# Machine-learning estimates for real and hypothetical materials (not first-principles results)

Formula  Symmetry  Method  Static εr
Pt3PdK8F24  P3  ML-r2SCAN  5.9